ML estimates for known or invented materials (not calculations)

[ML-r²SCAN] tetragonal CoNi₁₅Zn₄ (space group No. 123): L* = 85.4
[ML-r2SCAN+rVV10] tetragonal MgAl₂Te₄ (space group No. 82), for T = 300 K: cutoff frequency for 50% of the phonon heat transport = 33.9 cm⁻¹
[ML-r²SCAN] orthorhombic K₂S₅ (space group No. 62): electron Fröhlich coupling constant = 4.0
[ML-r²SCAN] orthorhombic Pu₁₅Hf₂B₄W₃ (space group No. 65): interband part of Im ε(ω) at a photon energy of 1 eV = 48.7